Machine-learning estimates, not calculations

When O replacing C neighboring Al replacing C in 4H-SiC (P6_3mc) is calculated with ML-predicted HSE, the pair binding energy (energy cost of separating the pair) for Al_C^0 + O_C^+2 → (Al_C-O_C)^+2 is 0.73 eV.
We ran ML-HSE on Ti replacing Zn neighboring Sc replacing In in indium gallium zinc oxide (InGaZnO4) (P2/m) (atomically ordered alloy) and found that its pair binding energy (energy cost of separating the pair) for Fermi energy at the conduction band edge is 0.09 eV.
When O migration by the interstitial mechanism in GaN (P63mc) (wurtzite, charge -2) is calculated with ML-predicted r²SCAN, the migration barrier is 2.09 eV.
We ran surrogate r²SCAN on N migration by the vacancy mechanism in CdTe (F-43m) (zinc-blende, on Te's site, paired with a vacancy of Te, charge +3) and found that its migration barrier is 1.22 eV.
We ran ML-predicted HSE on In replacing Zr neighboring Ca replacing Zr in monoclinic ZrO2 (P2_1/c) (remark: shallow levels aren't counted) and found that its (-3/-1) CTL above the VBM is 1.67 eV.
We ran ML-estimated HSE on an interstitial Li atom neighboring C replacing Hf in m-HfO2 (remark: shallow levels aren't counted) and found that its (-3/-1) CTL above the VBM is 4.59 eV.
When migration of the Cu_Al–V_Al pair in Al (Fm-3m) (fcc) is calculated with estimated r²SCAN, the migration barrier is 0.76 eV.
When Cu on Zr's site next to interstitial Fe in HfZrO4 (Pc) (an ordered alloy) is calculated with ML-HSE, the pair binding energy (energy cost of separating the pair) for Cu_Zr^-3 + Fe_i^-1 → (Cu_Zr-Fe_i)^-4 is 0.52 eV.
We ran ML-estimated r²SCAN on S interstitial migration in aluminum arsenide (AlAs) (F-43m) (zinc-blende, net charge 0) and found that its migration barrier is 1.06 eV.
When S replacing P neighboring Mo replacing In in zinc blende InP is calculated with ML-HSE, the pair binding energy (energy cost of separating the pair) for neutral pair from neutral constituents is 0.77 eV.
When W interstitial migration in titanium oxide (TiO2) (P4_2/mnm) (rutile, triply positive) is calculated with ML-HSE, the migration barrier is 1.95 eV.
We ran ML-HSE on an interstitial Cr atom neighboring Zn replacing Ge in rutile GeO2 (P4_2/mnm) and found that its pair binding energy (energy cost of separating the pair) for Fermi energy at the valence band edge is 1.44 eV.
We ran ML-estimated HSE on Ti replacing Al neighboring Sr replacing Al in rhombohedral perovskite LaAlO3 and found that its pair binding energy (energy cost of separating the pair) for Sr_Al^+2 + Ti_Al^+1 → (Sr_Al-Ti_Al)^+3 is -0.07 eV.
We ran ML-predicted r²SCAN on migration of the S_O–V_O pair in yttrium oxide (Y2O3) (Ia-3) (bixbyite, doubly positive) and found that its migration barrier is 1.91 eV.
When Cr interstitial migration in C (Fd-3m) (diamond-cubic, doubly positive) is calculated with estimated HSE, the migration barrier is 2.38 eV.
We ran estimated HSE on an interstitial N atom neighboring Se replacing S in 2H-WS2 (P6_3/mmc) and found that its pair binding energy (energy cost of separating the pair) for neutral pair from neutral constituents is -0.05 eV.